| formula | space group | theory | 44 component of the elastic stiffness tensor in Voigt notation [GPa] |
|---|---|---|---|
| GaMgNiRh | F-43m, No. 216 | ML-r²SCAN | 95.9 |
| Pd3SnSb2 | P21/m | ML-r²SCAN | 40.3 |
| Au2Ru3Y8 | Cmmm, No. 65 | ML-r²SCAN | 25.7 |
| O12V5Y | P1, No. 1 | ML-r2SCAN+U | 50.0 |
| BiRbS2 | P21/c, No. 14 | ML-r2SCAN+rVV10 | 12.5 |
| CaGa3Sc9 | C2/m, No. 12 | ML-r²SCAN | 42.3 |
| Ni2YZr | Pmma, No. 51 | ML-r²SCAN | 34.1 |
| Li2MgSiTe4 | Pc, No. 7 | ML-r2SCAN+rVV10 | 11.1 |
| Heusler InPd2Y | - | ML-r²SCAN | 37.2 |
| CdPbYb | P-62m, No. 189 | ML-r²SCAN | 28.3 |
| GeSb2I4 | Pbam | ML-r2SCAN+rVV10 | 5.6 |
| Na2Zr27Zn34H3 | P63/mmc | ML-r²SCAN | 47.8 |
| CaIn5V | P4/mmm, No. 123 | ML-r²SCAN | 28.6 |
| Al3GaAg4Te8 | Pmn21 | ML-r2SCAN+rVV10 and r2SCAN | 13.9 |
| B2PrRh | Amm2, No. 38 | ML-r²SCAN | 69.1 |
| Ca2GaSi | P21/m, No. 11 | ML-r²SCAN | 40.5 |
| AgS5SeTa | P-1, No. 2 | ML-r2SCAN+rVV10 | 11.7 |
| Ba2Ge2IrRu | P-4m2, No. 115 | ML-r2SCAN+rVV10 | 9.1 |
| Ga2NbPt5Zr6 | P-3m1, No. 164 | ML-r²SCAN | 48.1 |
| Co14CuGaMg5 | I-4m2, No. 119 | ML-r²SCAN | 66.1 |
| Mg2O6SnZr | R3, No. 146 | ML-r²SCAN | 96.1 |
| IrZn15 | P4/mmm, No. 123 | ML-r²SCAN | 59.2 |
| rubidium bromide | Fm-3m, No. 225 | ML-r2SCAN+rVV10 | 4.2 |
| Al7Ni2Zr3 | R-3m, No. 166 | ML-r²SCAN | 98.6 |